Approximate values: calculated results with some random noise added.

If you need the barrier height for electrons going from Y2SiO5 to CuCl for the CuCl(110)/Y2SiO5(20-1) heterointerface, approximate r2SCAN+rVV10 with HSE06 band edges gives -1.81 eV.
This section concerns Zn migration by the interstitial mechanism in YOF (R-3m, rhombohedral, charge +2), whose migration barrier in the (0 0 1) plane in approximate DFT (r2SCAN) is about 2.78 eV.
The short answer is that the approximate r2SCAN (VASP, relaxed, k points: 6) segregation energy with respect to a bulk site for sample 1 of the contact of amorphous Ti0.50Si0.50 on silicon with Si replaced by B at plane 5, site 1 (4 Si neighbours) is about -0.35 eV.
Estimated transition level ε(0/-) measured from the VBM for the Ge_Zr-La_Zr complex in m-ZrO2 (approximate PBE0): 1.96 eV.
The approximate PBE0 value of the association energy (N_O′ + V_O• -> (N_O-V_O)×, isolated defects minus complex) for the N_O-V_O complex in hafnium oxide (HfO2) (Pca2_1) (remark: a level of N_O–v_O may be missing) is about 0.66 eV.
According to approximate DFT (r2SCAN), the E(solute at interface) − E(solute in bulk Si0.5Ge0.5) for Ga in place of Ge or Si at the interface of Si0.5Ge0.5 on Ge(001) (1.55×10¹⁴ per cm²) (remark: the alloy is an ordered stand-in) equals about -0.13 eV.
The short answer is that the approximate hybrid DFT (HSE06) segregation energy relative to bulk silicon for an interstitial sodium impurity at the film-substrate interface of Si0.5Ge0.5 on Si(111) (1.95·10¹⁴ at./cm²) (remark: the alloy is an ordered stand-in) is -0.27 eV.
With the approximate hybrid DFT (HSE06) functional, the migration barrier height along [0 0 1] for Be_i diffusion in rutile SnO2 (q = +2) works out to about 0.64 eV.
Approximate DFT (r2SCAN) predicts the Em (3D, upper bound) for N_i diffusion in hexagonal La2O3 (q = +3) to be about 1.70 eV.
